Surrogate-model predictions for real and hypothetical materials:

Compound & Space group & Method & Remark & Result \\
\hline
K2Mg6Te7 & P42nm & ML-r²SCAN+rVV10 & - & ε(0) 8.9 \\
K(110) on B-ended AlB2(10−14) (aluminium diboride structure) & - & ML-r²SCAN+rVV10 & this method failed a lab check & work of interfacial separation per unit area 1.18 J/m² \\